Predictions of a model fitted to DFT.

[ML-HSE06 hybrid DFT] Na2CuHgF6 (P2_1/c): electronic permittivity = 2.3
[ML-r2SCAN meta-GGA] (NO2)8(AsClF5)(AsF6)7 (Amm2): electronic permittivity by r2SCAN = 2.1